Surrogate-model predictions for known or invented materials (not simulated directly).

[ML-r2SCAN] Mg₂Ga₂O₅ [R3m], for T = 300 K: isotopically pure lattice thermal conductivity = 16 W/(m K)
[ML-r2SCAN] alpha-Li₇VN₄, for T = 300 K: isotopically pure lattice thermal conductivity = 7 W/(m K)
[ML-r²SCAN+rVV10] Y₂S₃ [R3̄m], for T = 300 K: isotopically pure lattice thermal conductivity = 6 W/(m K)
[ML-r2SCAN] Ti2SnO6 [P-31m]: mean lattice thermal conductivity with one isotope of each element at 300 K by the Boltzmann equation in r2SCAN = 9 W/(m K)
[ML-r2SCAN] BaLuBiS₄ [R3̄m], for T = 300 K: isotopically pure lattice thermal conductivity = 2.1 W/(m K)
[ML-r²SCAN+rVV10] Cs₈GeSb₈Pb₇ [P6₃mc], for T = 300 K: isotopically pure lattice thermal conductivity = 0.29 W/(m K)
[ML-r2SCAN] KAgUS3 [Cmcm], at 300 K: isotopically pure lattice thermal conductivity = 1.8 W/(m K)
[ML-r²SCAN+rVV10] CdIn₂Se₄ [I4̄], temperature: 300: mean lattice thermal conductivity with one isotope of each element at 300 K by the Boltzmann equation in r2SCAN = 4 W/(m K)
[ML-r²SCAN+rVV10] KBeAlSb₂ [I4̄m2], temperature: 300: mean lattice thermal conductivity with one isotope of each element at 300 K by the Boltzmann equation in r2SCAN = 3.1 W/(m K)
[ML-r²SCAN+rVV10] BaSrTe2 [P4/mmm], at 300 K: isotopically pure lattice thermal conductivity = 7 W/(m K)
[ML-r2SCAN] AuPO4 [C2/c]: mean lattice thermal conductivity with one isotope of each element at 300 K by the Boltzmann equation in r2SCAN = 11 W/(m K)
[ML-r2SCAN] La4O4I3 [Amm2], at 300 K: isotopically pure lattice thermal conductivity = 3.2 W/(m K)
[ML-r²SCAN+rVV10] Ca₃Mg₃Sb₂N₂ [P1̄], for T = 300 K: isotopically pure lattice thermal conductivity = 4 W/(m K)
[ML-r2SCAN] KSc2InS4 [Pna21], temperature: 300: mean lattice thermal conductivity with one isotope of each element at 300 K by the Boltzmann equation in r2SCAN = 0.9 W/(m K)
[ML-r2SCAN] La₂SiO₄Te [Pbcm]: mean lattice thermal conductivity with one isotope of each element at 300 K by the Boltzmann equation in r2SCAN = 2.4 W/(m K)
[ML-r2SCAN] K₂HfThSb₂Mo₂O₁₆ [Ima2]: mean lattice thermal conductivity with one isotope of each element at 300 K by the Boltzmann equation in r2SCAN = 1.2 W/(m K)